Estimates from a network trained on simulations

Ho3Au4 in R-3; ML-r2SCAN meta-GGA (remark: 4f levels left out); predicted energy gap: 0.00 eV
Hf₃Mn₈In in P3m1, trigonal; ML-r2SCAN meta-GGA; predicted energy gap: 0.00 eV
Gd9Hf9In4FeIr in P4/mmm; ML-r2SCAN meta-GGA; predicted energy gap: 0.00 eV
MgTiPdGa in F4̄3m, cubic; ML-r2SCAN meta-GGA; predicted energy gap: 0.00 eV